Surrogate-model predictions

At the estimated HSE06 level, interstitial H next to interstitial Li in monoclinic HfO2 in P21/c shows a complex binding energy, H_i(+1) + Li_i(+1) → H_i–Li_i(+2) of -0.09 eV.